Estimates, from a fitted model

For each compound: ML-estimated formation enthalpy [eV/atom]; ML-estimated Young's modulus [GPa]; ML-estimated polycrystalline bulk modulus [GPa]; ML-estimated Debye temperature Θ_D [kelvins]
NiH₆SeO₇ -1.03, 53, 36.8, 400
N3S 0.68, 16.9, 11.2, 230
Sm₂Co₂CO₈ -2.44, 153, 147, 420
BaSiI₆ -1.04, 17.3, 14.1, 110
Ni(AlH4)2 -0.02, 66, 34.2, 530
Li(AgTe)₂ -0.40, 28.7, 41.6, 150
CaZn -0.24, 43.2, 34.1, 260
MnBi4Te4S4 -0.33, 42.9, 35.8, 160
Cs3ZnHgBr3Cl4 -1.66, 16.3, 14.3, 120
K₂SrV₂O₇ -2.63, 46.0, 37.2, 320
AuBr5O14 -0.02, 29.6, 18.5, 200
Mo₃O₄ -1.79, 169, 176, 430
Ce₃Cl₂₀MnNa₃Rb₆ -2.36, 26.3, 22.2, 200
Zr5Al3 -0.47, 148, 102, 350
PrZn3 -0.39, 91, 68, 280
Au₇Sb₂ 0.02, 57, 108, 140